{"formula": "Im-3m W(100) on I41/amd ZrSiO4(110), fit 2", "xc": "ML-r2SCAN+rVV10 with HSE06 band edges", "remark": "this method failed a lab check", "electron barrier [eV]": 1.59}
{"formula": "cubic LaH2 (110) on a cubic ZnS (110) substrate", "xc": "ML-r2SCAN+rVV10 with HSE06 band edges", "remark": "this method failed a lab check", "electron barrier [eV]": 0.85}
{"formula": "Pm-3m ScAl3(111) on Fm-3m SrS(100)", "xc": "ML-r2SCAN+rVV10 with HSE06 band edges", "remark": "this method failed a lab check", "electron barrier [eV]": 0.84}
{"formula": "fcc Ag (100) on an orthorhombic YCuS2 (100) substrate", "xc": "ML-r2SCAN+rVV10 with HSE06 band edges", "remark": "this method failed a lab check", "electron barrier [eV]": 0.76}
{"formula": "hexagonal NbSi2 (10-10) on a cubic MgS (100) substrate", "xc": "ML-r2SCAN+rVV10 with HSE06 band edges", "remark": "this method failed a lab check", "electron barrier [eV]": 1.24}
{"formula": "CsCl-type NdCd (100) on an orthorhombic BaCO3 (001) substrate", "xc": "ML-r2SCAN+rVV10 with HSE06 band edges", "remark": "this method failed a lab check; 4f levels left out", "electron barrier [eV]": 0.55}
{"formula": "hexagonal Ti2GaC (0001) on a rhombohedral Bi2Se3 (0001) substrate", "xc": "ML-r2SCAN+rVV10 with HSE06 band edges", "remark": "this method failed a lab check", "electron barrier [eV]": -0.60}
{"formula": "I41md TaP(001) on P4/nmm LaOF(001)", "xc": "ML-r2SCAN+rVV10 with HSE06 band edges", "remark": "this method failed a lab check", "electron barrier [eV]": 2.54}